| formula | symmetry | case | theory | remark | result |
|---|---|---|---|---|---|
| Ca<sub>3</sub>Mg<sub>3</sub>O<sub>8</sub>Ti | P2<sub>1</sub>/m, no. 11 | - | ML-r2SCAN, quasi-harmonic to first order | - | α<sub>V</sub>/3 at room temperature (r2SCAN) 12 ppm/°C |
| cubic Al(100) on an orthorhombic KO(111) substrate, lattice match 3 | - | - | ML-r2SCAN+rVV10 with HSE06 band edges | this method failed a lab check | electron injection barrier 3.3 eV |
| B<sub>5</sub>Co<sub>39</sub>W<sub>41</sub>Y<sub>15</sub> glass | - | - | ML-r2SCAN meta-GGA | a learned potential made the glass | formation energy E<sub>f</sub> 0.3 eV/atom |
| Pt2In3 | Cm | neutral Pt vacancy, Pt-rich | ML-r2SCAN meta-GGA | - | E<sub>form</sub> 1.0 eV |
| Mg2CrN3 | P-1 | - | ML-r2SCAN meta-GGA | - | shear modulus 87 GPa |
| AlAs<sub>1−x</sub>Sb<sub>x</sub> (x = 0.25)/In<sub>x</sub>Al<sub>1−x</sub>As (x = 0.5) heterojunction, pseudomorphic on GaAs(001) | - | - | ML-HSE06 + spin-orbit coupling | this method failed a lab check | valence band offset E<sub>v</sub>(AlAs<sub>0.75</sub>Sb<sub>0.25</sub>) − E<sub>v</sub>(In<sub>0.5</sub>Al<sub>0.5</sub>As) 0.1 eV |
| Ba<sub>3</sub>Te<sub>5</sub>Ti(112) | I4/mcm, no. 140 | from the bulk band edges | ML-r2SCAN meta-GGA | - | IP 3.7 eV |
| SZn<sub>2</sub> | Fm-3m, no. 225 | diffusion of interstitial S, path: the easiest | ML-r2SCAN on a learned potential's paths | - | E<sub>mig</sub> 0.6 eV |
| Al<sub>5</sub>As<sub>8</sub>P<sub>3</sub>Si<sub>3</sub>Zn<sub>2</sub> | P1, no. 1 | T = 300 K | ML-r2SCAN+rVV10 | - | κ<sub>L</sub> (isotopically pure) 22 W/mK |
| BeAs2 | P21/c | Be migration by the vacancy mechanism, charge: 3, path: the easiest | ML-r2SCAN+rVV10 on a learned potential's paths | - | E<sub>mig</sub> 1.9 eV |
| P63/mmc Zr(10-10) on Fm-3m BaSe(100) | - | - | ML-r2SCAN+rVV10 with HSE06 band edges | this method failed a lab check | electron injection barrier 0.2 eV |
| PSbSr<sub>2</sub>Zn | P2<sub>1</sub>/m, no. 11 | - | ML-r2SCAN and r2SCAN+rVV10 | - | ε(0) 16 |
| Ti3Ir on InGaP2(001) | - | - | ML-r2SCAN with HSE06 band edges | this method failed a lab check | electron injection barrier 0.7 eV |
| In0.0625Al0.9375As/Al0.6875Ga0.3125As0.0625P0.9375 on Al0.875Ga0.125P0.6875Sb0.3125(110) | - | - | ML-HSE06 + spin-orbit coupling | this method failed a lab check | valence band offset E<sub>v</sub>(In<sub>0.0625</sub>Al<sub>0.9375</sub>As) − E<sub>v</sub>(Al<sub>0.6875</sub>Ga<sub>0.3125</sub>As<sub>0.0625</sub>P<sub>0.9375</sub>) 0.2 eV |
| amorphous Ga24Si76 | - | - | ML-r2SCAN+D3 | a learned potential made the glass | energy of formation -0.5 eV/atom |
| Ca<sub>2</sub>Cu<sub>2</sub>Mg | Immm, no. 71 | - | ML-r2SCAN meta-GGA | - | formation energy -0.1 eV/atom |
| BaO<sub>6</sub>Sr<sub>2</sub>Te | R-3, no. 148 | Te vacancy (VTe), in the growth limit that most favours this defect | ML-r2SCAN with HSE06 band edges | further charges may be stable | defect formation enthalpy with the Fermi energy at midgap 7.1 eV |
| amorphous silicon tantalum titanium oxide (Ta/(Si+Ta+Ti) = 0.14, Ti/(Si+Ta+Ti) = 0.08) | - | - | an ML model of a learned potential | - | mass density 2.9 g cm⁻³ |
| CuGdGe<sub>2</sub>(110) | Cmcm, no. 63 | - | ML-r2SCAN+rVV10 | - | specific surface energy 1.2 J m⁻² |
| In<sub>x</sub>Ga<sub>1−x</sub>As (x = 0.1875)/GaAs heterojunction, pseudomorphic on In<sub>0.3125</sub>Ga<sub>0.6875</sub>P(001) | - | - | ML-HSE06 + spin-orbit coupling | this method failed a lab check | conduction band offset E<sub>c</sub>(GaAs) − E<sub>c</sub>(In<sub>0.1875</sub>Ga<sub>0.8125</sub>As) 0.2 eV |
| Cl<sub>4</sub>FPu<sub>2</sub> | R-3m, no. 166 | - | ML-r2SCAN+rVV10 | - | formation energy -2.8 eV/atom |
| InSiY<sub>2</sub> | Fm-3m, no. 225 | - | ML-r2SCAN+rVV10 | - | K<sub>0</sub> 71 GPa |
| Hf<sub>3</sub>KS<sub>6</sub>(10-1) | C2/m, no. 12 | - | ML-r2SCAN meta-GGA | - | work function 4.0 eV |
| SSb<sub>2</sub>Tl<sub>2</sub>(01-15) | R-3m, no. 166 | - | ML-r2SCAN+rVV10 | - | specific surface energy 0.3 J m⁻² |